Ca2LuVO6 in P21/m by ML-r²SCAN+U → hole mass 2.7 m_e
cubic pyrochlore scandium pyrogermanate, (110) surface plane, from the bulk band edges by ML-r²SCAN → ionization potential 7.0 eV